Surrogate-model predictions

At the estimated r2SCAN+rVV10 level, InF₃(0001) on top of AgGaS₂(101) shows a work of interfacial separation of 0.41 J/m2.

According to estimated r2SCAN+rVV10, TiAl(110) on top of Re(0001) has a work of interfacial separation of 4.43 J/m2.

At the estimated r2SCAN+rVV10 level, FeNi₃(100) on top of NaCl(100) (remark: this method failed a lab check: work of separation) shows a work of interfacial separation of 0.43 J/m2.

According to estimated r2SCAN+rVV10, hexagonal MoS₂(0001) on top of GaSb(111)B has a work of interfacial separation of 0.24 J/m2.

At the estimated r2SCAN+rVV10 level, Fm-3m DyH2(110) on R-3m B6P(10-11) (remark: this method failed a lab check: work of separation) shows a work of interfacial separation of 2.37 J/m2.

At the estimated r2SCAN+rVV10 level, Sr₂TiO₄(001) on top of KCl(100) shows a work of interfacial separation of 0.34 J/m2.

At the estimated r2SCAN+rVV10 level, LuS(100) on top of K(111) shows a work of interfacial separation of 0.3 J/m2.

According to estimated r2SCAN+rVV10, F-43m ZnTe(100) on Pca21 PtGeSe(010) has a work of interfacial separation of 0.7 J/m2.

At the estimated r2SCAN+rVV10 level, TiB₂(0001) on top of Sn(100) shows a work of interfacial separation of 3.32 J/m2.

According to estimated r2SCAN+rVV10, Fm-3m CaS(100) on F-43m AlP(100) has a work of interfacial separation of 1 J/m2.

At the estimated r2SCAN+rVV10 level, the interface between Nb(110) and InTaO₄(010) (remark: this method failed a lab check: a work of adhesion's change between two substrates) shows a work of separation (WoS) of 2.71 J/m2.

According to estimated r2SCAN+rVV10, LaSn₃(100) on top of Li(110) has a work of interfacial separation of 1.55 J/m2.

According to estimated r2SCAN+rVV10, Pm-3m ScPt(111) on R3m MoS2(0001) (remark: this method failed a lab check: work of separation) has a work of interfacial separation of 1.35 J/m2.

According to estimated r2SCAN+rVV10, MgWO₄(010) on top of TeO₂(101) has a work of interfacial separation of 0.6 J/m2.

At the estimated r2SCAN+rVV10 level, LiCl(100) on top of Rb₂TeCl₆(100) shows a work of interfacial separation of 0.19 J/m2.

At the estimated r2SCAN+rVV10 level, the interface between Ru(0001) and AlF₃(011̄2) (remark: this method failed a lab check: a work of adhesion's change between two substrates) shows a work of separation (WoS) of 0.45 J/m2.